Surrogate-model predictions

4H-SiC (#186), Co_i-Mg_Si pair by ML-HSE06 (remark: shallow levels aren't counted) => transition level above valence band (+1/0) 0.36 eV
monoclinic HfO2 (P21/c), As on O's site next to B on Hf's site by ML-predicted HSE06 (remark: shallow levels aren't counted) => transition level above valence band (0/-2) 2.95 eV
α-Al2O3, Ga_Al-Fe_Al pair by ML-estimated HSE06 (remark: shallow levels aren't counted) => transition level above valence band (0/-1) 4.24 eV